Q: What does ML-DFT (r2SCAN) give for Mg8Zn3PdS12 [P1]?
A: The crystal binding energy relative to isolated atoms is 3.68 eV atom⁻¹.